orthorhombic ordered Al0.5Ga0.5N in Pmc2_1, Se_N defect by ML-HSE (remark: further charges may be stable) → (0/+1) CTL above the VBM 4.26 eV
orthorhombic Ba2InGaO5 in Imma, Sn_In defect by ML-r2SCAN with HSE06 band edges (remark: further charges may be stable) → (0/+1) CTL above the VBM 2.89 eV
Tc(TeO3)2 in P21/c, Sb on Te's site by ML-r2SCAN with HSE06 band edges (remark: further charges may be stable) → (0/+1) CTL above the VBM 0.85 eV
cubic Si in Fd-3m, Fe_i defect by ML-r2SCAN with HSE06 band edges (remark: further charges may be stable) → (0/+1) CTL above the VBM 0.62 eV
triclinic Na3AlAs2 in P-1, Na_i defect by ML-DD-RSH-CAM (remark: further charges may be stable) → (0/+1) CTL above the VBM 1.50 eV
BiZn2ScO6 in R3, Al on Zn's site by ML-r2SCAN with HSE06 band edges (remark: further charges may be stable) → (0/+1) CTL above the VBM 2.69 eV
tetragonal MgWO4 in I4_1/a, Vac_O defect by ML-DD-RSH-CAM (remark: further charges may be stable) → (0/+1) CTL above the VBM 4.81 eV
orthorhombic ZnHg2S3 in Imm2, Hg_i defect by ML-HSE (remark: further charges may be stable) → (0/+1) CTL above the VBM 1.14 eV
orthorhombic BaAuSF in Cmme, Lu_Ba defect by ML-DD-RSH-CAM (remark: further charges may be stable) → (0/+1) CTL above the VBM 2.49 eV
orthorhombic HfNF in Pmmn, Hf_i defect by ML-r2SCAN+rVV10 with HSE06 band edges (remark: further charges may be stable) → (0/+1) CTL above the VBM 3.07 eV
tetragonal Mg2GeSiN4 in I-4, Vac_Si defect by ML-r2SCAN with HSE06 band edges (remark: further charges may be stable) → (0/+1) CTL above the VBM 2.32 eV
monoclinic SrBi2O4 in C2/m, Sr_i defect by ML-HSE (remark: further charges may be stable) → (0/+1) CTL above the VBM 3.53 eV
cubic Ge in Fd-3m, H_i defect by ML-r2SCAN with HSE06 band edges (remark: further charges may be stable) → (0/+1) CTL above the VBM 0.56 eV
hexagonal BP in P6_3mc, P_i defect by ML-r2SCAN with HSE06 band edges (remark: further charges may be stable) → (0/+1) CTL above the VBM 0.59 eV
CrO3 in Ama2, Ge on Cr's site by ML-HSE (remark: further charges may be stable) → (0/+1) CTL above the VBM 1.45 eV
trigonal BaMg2P2 in P-3m1, O_P defect by ML-r2SCAN+rVV10 with HSE06 band edges (remark: further charges may be stable) → (0/+1) CTL above the VBM 1.68 eV
tetragonal CsCuGeS4 in P4_2/mnm, Sn_Ge defect by ML-HSE (remark: further charges may be stable) → (0/+1) CTL above the VBM 0.10 eV
monoclinic C2H3CuN4S in P2_1/c, O_N defect by ML-r2SCAN+rVV10 with HSE06 band edges (remark: further charges may be stable) → (0/+1) CTL above the VBM 1.56 eV
tetragonal CaGa2Te4 in I-4, F_Te defect by ML-DD-RSH-CAM (remark: further charges may be stable) → (0/+1) CTL above the VBM 1.39 eV
cubic ordered In0.25Al0.75N in P-43m, substitutional vanadium impurity at the Al site by ML-HSE (remark: further charges may be stable) → (0/+1) CTL above the VBM 2.23 eV
tetragonal BaGaAlTe4 in P4/nbm, La_Ba defect by ML-r2SCAN+rVV10 with HSE06 band edges (remark: further charges may be stable) → (0/+1) CTL above the VBM 1.66 eV
monoclinic ZnAu2Cl8 in P2_1/c, Vac_Cl defect by ML-r2SCAN with HSE06 band edges (remark: further charges may be stable) → (0/+1) CTL above the VBM 1.14 eV
tetragonal ZnAlSbS in I4_1/a, Be_Al defect by ML-HSE (remark: further charges may be stable) → (0/+1) CTL above the VBM 0.06 eV
orthorhombic Sr2BN2F in Pnma, C_N defect by ML-HSE (remark: further charges may be stable) → (0/+1) CTL above the VBM 0.51 eV
monoclinic RbSb2 in C2/m, Sn_Sb defect by ML-r2SCAN+rVV10 with HSE06 band edges (remark: further charges may be stable) → (0/+1) CTL above the VBM 0.01 eV
tetragonal YVS4 in I4_1/a, vanadium-on-Y antisite defect by ML-HSE (remark: further charges may be stable) → (0/+1) CTL above the VBM 0.22 eV
CsSbH2Cl8 in P-1, interstitial Sb by ML-r2SCAN+rVV10 with HSE06 band edges (remark: further charges may be stable) → (0/+1) CTL above the VBM 2.06 eV
monoclinic SnNb2O6 in C2/c, F_O defect by ML-HSE (remark: further charges may be stable) → (0/+1) CTL above the VBM 2.09 eV
BaGeO3 in I23, O vacancy by ML-HSE (remark: further charges may be stable) → (0/+1) CTL above the VBM 2.28 eV
orthorhombic MgGa2O4 in Imma, N_O defect by ML-HSE (remark: further charges may be stable) → (0/+1) CTL above the VBM 1.19 eV
Al2AmS4 in Cccm, interstitial S by ML-HSE (remark: further charges may be stable) → (0/+1) CTL above the VBM 0.35 eV
grossular (Ca3Al2Si3O12), F_O defect by ML-HSE (remark: further charges may be stable) → (0/+1) CTL above the VBM 5.89 eV